Within ML-r²SCAN, Cr₈Fe₃CuTe₁₆ (P4̄m2, No. 115) is found to have a magnetic polarization J of 0.26 T.
ZrIr₂CoO₆ (P6₃/mcm, No. 193) was studied in ML-r²SCAN+U, where its magnetic polarization J equals 0.00 T.
IrNi₂Zn₇ (C2/m, No. 12) was studied in ML-r²SCAN, where its magnetic polarization J equals 0.03 T.
Within ML-r²SCAN+rVV10, Fe₈Pd₆RhNbY₈ (F4̄3m, No. 216) is found to have a magnetic polarization J of 0.39 T.
Ni₂₀In₃Al₂Mn₁₀ (C2/m, No. 12) was studied in ML-r²SCAN, where its magnetic polarization J equals 1.29 T.
Within ML-r²SCAN+U, CrFeCuLiO₄ (R3m, No. 160) is found to have a magnetic polarization J of 0.00 T.
Within ML-r²SCAN, Ga₂MnNi₃ (P2/m, No. 10) is found to have a magnetic polarization J of 0.47 T.
Within ML-r²SCAN+rVV10, MoSnO₃ (Pc, No. 7) is found to have a magnetic polarization J of 0.00 T.
Within ML-r²SCAN, SnCo₂Tm₂ (Cmmm, No. 65) (remark: 4f moments left out) is found to have a magnetic polarization J of 0.11 T.
Within ML-r²SCAN, Ba₂₄MnIn₃Ge₂Pd₆ (Cmm2, No. 35) is found to have a magnetic polarization J of 0.03 T.
RuNi₂Ba₂Na₃O₈ (Cmm2, No. 35) was studied in ML-r²SCAN+U, where its magnetic polarization J equals 0.00 T.
NbPdReSb (Amm2) was studied in ML-r²SCAN, where its magnetic polarization J equals 0.02 T.